Machine-learning estimates, not calculations

4H-SiC (P63mc), complex of beryllium at a carbon site and titanium on the silicon site by ML-predicted HSE06 → binding energy with the Fermi level at the conduction band's bottom 0.22 eV